We used a machine-learned model to estimate what the named method would give for every value below; these are not calculations or measurements. Some random noise has been added.

The predicted neutral-interstitial binding energy for vanadium at an interstitial site added to a vacant site bordered by three Te in substitutional positions in Si, using estimated DFT-HSE06, is 1.3 eV.
In estimated DFT-HSE06, the incremental binding energy (separate cluster and interstitial minus the combined complex, all neutral) associated with the complex formed when the Cr interstitial joins the Al4V complex in diamond-cubic Ge (Fd-3m, #227) is about 2.5 eV.
Our estimated DFT-HSE06 estimate of the pair binding energy (neutral defects, energy cost of separating the pair) for N on Si's site next to interstitial Mn in diamond cubic Si (Fd-3m) is 1.8 eV.
The estimated DFT-HSE06 data give the stepwise interstitial binding energy for the S2V cluster in Ge with the Mn interstitial attached (remark: all defects neutral) as 2.7 eV.
The estimated DFT-HSE06 value of the complex binding energy for neutral defects (energy released on pairing) for the Zn$_\text{Ge}$–O$_\text{i}$ complex in germanium is 0.9 eV.
